Please note that all values here are machine-learned estimates of the indicated method's results, not actual calculations or measurements. Some random noise has been added.

Density functional theory with estimated r2SCAN puts the best-site segregation energy for a single Co interstitial at the Si(110) face beneath a layer of Au2Ga (remark: an idealized interface) at -1.2 eV.
[estimated r2SCAN] The work of adhesion (energy per area to part the interface into relaxed surfaces, leaving the impurity where the energy is lower) for Ni(111) deposited over 3.4 O atoms per square nanometre on rock salt-type VN(110) (remark: not checked against measurements) is about 1.9 J/m2.
In estimated r2SCAN, the bulk-to-interface segregation energy associated with an interface between Na and Si(110) containing the Ga-on-Si substitution (remark: an idealized interface) is -0.66 eV.
For the Bi-on-Ge substitution at the interface that Ge(111) forms with TiSi2 (C54) (remark: an idealized interface), the best-site segregation energy (interface minus semiconductor interior) expected from estimated r2SCAN is -1.87 eV.
Method: estimated HSE06; property: defect-defect binding energy; structure: a single Mn interstitial and F on the O sublattice on neighbouring sites in HfZrO4 (Pc) (remark: all defects neutral); value: 0.0 eV.
Entry for one Co atom in place of a host Zr atom as a nearest neighbour of Nb substituting for Zr in ZrO2: estimated HSE06 pair binding energy (neutral charge states, negative if unbound) = about 4.2 eV.
